Predictions of a model fitted to DFT for real and hypothetical materials (not simulated directly).

Within ML-r2SCAN, Ti₆NbIr (space group Pm3̄) is found to have an elastic shear modulus of 27.2 GPa.

Within ML-r2SCAN, SrSiN2 (space group Cmce) (remark: without LO-TO splitting) is found to have a top zone-centre optical mode of 1037 cm-1.

Within ML-HSE06, the (010) surface of OsAs2 (space group Pnnm) (from the bulk band edges) is found to have an ionization potential (IP) of 5.89 eV.

Within ML-r2SCAN+U+rVV10, MnSnF₄ (space group P2/c) is found to have an elastic shear modulus of 17.7 GPa.

Within ML-r2SCAN, HoMnZn₃ (space group Cmmm) is found to have a ρ(300 K) of 61 uOhm cm.

Within ML-r2SCAN+rVV10, KZnAsTe₃ (space group P2₁/m) (temperature: 300) is found to have a Tr(κL)/3 of the isotopically pure material at room temperature (BTE, r2SCAN functional) of 0.70 W/(m K).

Within ML-r2SCAN+rVV10, the (100) face of NiMoO₄ (nickel(II) molybdate) (space group I4̄) is found to have an ionization potential (IP) of 8.00 eV.

CrSi11O25 (space group P1) was studied in ML-r2SCAN, where its low-frequency dielectric constant equals 4.52.